La$_{6}$Ge$_{2}$Te$_{3}$S (C2/m, no. 12) was studied in ML-r2SCAN+rVV10, where its Debye temperature equals 252 K.
Within ML-r2SCAN+U, SrTbMo2O5 (P4/nmm) is found to have a Debye temperature of 451 K.